NMg4Os (201) (Pmma)
functional: ML-r2SCAN meta-GGA
electron work function: 3.47 eV

MnCoGe (100) (Pmmn)
functional: ML-r2SCAN meta-GGA
electron work function: 4.26 eV

LiCr2N3 (0001) (P-3m1)
functional: ML-r2SCAN meta-GGA
electron work function: 2.44 eV

SmPtGa (001) (Pnma)
functional: ML-r2SCAN meta-GGA
electron work function: 3.23 eV